Values estimated by a neural network for known or invented materials

formula  theory  remark  work of interfacial separation [J/m2]
cubic MgAu(110) with a hexagonal Ho(10-11) overlayer  ML-r2SCAN+rVV10  this method failed a lab check  2.44
Zr<sub>3</sub>Ni(100) [Pm-3n] with a rhombohedral MoB<sub>2</sub>(01-12) overlayer, fit 2  ML-r2SCAN+rVV10  this method failed a lab check  4.62
fcc Au(100) with a cubic Ir(100) overlayer  ML-r2SCAN+rVV10  this method failed a lab check  3.75
Fm-3m KI(110) on Pm-3m KZnF3(110)  ML-r2SCAN+rVV10  this method failed a lab check  0.50
R-3m Bi2Te2Se(0001) on R-3m As(0001)  ML-r2SCAN+rVV10  this method failed a lab check  0.33
P4132 Nb3Al2C(110) on R-3m Bi(0001)  ML-r2SCAN+rVV10  this method failed a lab check  1.60
orthorhombic TiGe<sub>2</sub>(010) with an orthorhombic Nb<sub>5</sub>B<sub>6</sub>(010) overlayer  ML-r2SCAN+rVV10  this method failed a lab check  3.68
P63/mmc MoTe2(0001) on R-3 MgTiO3(0001), fit 2  ML-r2SCAN+rVV10  this method failed a lab check  0.41
hexagonal BeO(11-20) with a cubic YB<sub>12</sub>(110) overlayer  ML-r2SCAN+rVV10  this method failed a lab check  1.12
P4/mmm FePd(100) on Pm-3m SrTiO3(100), fit 3  ML-r2SCAN+rVV10  this method failed a lab check  2.05
tetragonal AlGaAs<sub>2</sub>(100) [zincblende (110)] with a chalcopyrite AgAlTe<sub>2</sub>(101) overlayer, fit 3  ML-r2SCAN+rVV10  this method failed a lab check  0.60
cubic Ge(110) with a tetragonal CoGa<sub>3</sub>(100) overlayer  ML-r2SCAN+rVV10  this method failed a lab check  2.06
trigonal MgI<sub>2</sub>(01-11) with a fcc Al(111) overlayer, fit 4  ML-r2SCAN+rVV10  this method failed a lab check  0.30
P-AuBr(001) with an α-Li<sub>3</sub>N(11-20) overlayer  ML-r2SCAN+rVV10  this method failed a lab check  0.55
R-3m Ge4As2Te7(0001) on F-43m AlP(110)  ML-r2SCAN+rVV10  this method failed a lab check  0.35
tetragonal TmOI(001) with a cubic ThN(100) overlayer  ML-r2SCAN+rVV10  this method failed a lab check  0.49
tetragonal CdSnAs<sub>2</sub>(110) with a wurtzite-derived Zn<sub>2</sub>PN<sub>3</sub>(100) overlayer  ML-r2SCAN+rVV10  this method failed a lab check  0.70
Pbam Ru5Si3(010) on C2221 Y3TaO7(010)  ML-r2SCAN+rVV10  this method failed a lab check  1.37
cubic RbF(100) with a zinc-blende ZnTe(110) overlayer, fit 2  ML-r2SCAN+rVV10  this method failed a lab check  0.15
fcc Al(110) with a cubic AlP(110) overlayer, fit 4  ML-r2SCAN+rVV10  this method failed a lab check  1.40
tetragonal Ti<sub>4</sub>O<sub>5</sub>(001) with a TiSi<sub>2</sub>(021) [Cmcm] overlayer  ML-r2SCAN+rVV10  this method failed a lab check  1.74
cubic RuAl(110) with a CaCu5-type ThIr<sub>5</sub>(10-10) overlayer  ML-r2SCAN+rVV10  this method failed a lab check  4.50
monoclinic Nb<sub>2</sub>O<sub>5</sub>(100) with a hexagonal AlB<sub>2</sub>(0001) overlayer  ML-r2SCAN+rVV10  this method failed a lab check  1.75
monoclinic CoGe(100) with a tetragonal W<sub>5</sub>Si<sub>3</sub>(110) overlayer  ML-r2SCAN+rVV10  this method failed a lab check  3.98
SiO<sub>2</sub>(101) [P4<sub>3</sub>2<sub>1</sub>2] with a cubic ZrRh<sub>3</sub>(100) overlayer, fit 3  ML-r2SCAN+rVV10  this method failed a lab check  2.62
kesterite Cu<sub>2</sub>ZnSnS<sub>4</sub>(001) with a cubic ZrRh<sub>3</sub>(100) overlayer, fit 2  ML-r2SCAN+rVV10  this method failed a lab check  3.11
P-43m Cu3NbS4(100) on Fm-3m BaO(100)  ML-r2SCAN+rVV10  this method failed a lab check  0.97
hexagonal Ru(10-10) with a cubic TiN(100) overlayer, fit 2  ML-r2SCAN+rVV10  this method failed a lab check  3.00
Pmc21 AlGaN2(100) [wurtzite (11-20)] on Imma Zn2SnO4(101) [spinel (111)]  ML-r2SCAN+rVV10  this method failed a lab check  2.02
Fm-3m YP(100) on R-3m Bi(0001)  ML-r2SCAN+rVV10  this method failed a lab check  0.54
orthorhombic antiperovskite Sr<sub>3</sub>SiO(100) with a rhombohedral Y<sub>2</sub>C(10-14) overlayer  ML-r2SCAN+rVV10  this method failed a lab check  0.88
cubic BaNbO<sub>3</sub>(100) with a monoclinic Co<sub>2</sub>Al<sub>9</sub>(001) overlayer  ML-r2SCAN+rVV10  this method failed a lab check  2.12